Neural-network predictions for real and hypothetical materials (not calculations):

ML-r2SCAN+rVV10 predicts that P-3m1 Co2AlSi2(11-20) on Fm-3m K2PtCl6(100) (remark: this method failed a lab check) has a work of separation of 0.25 J/m².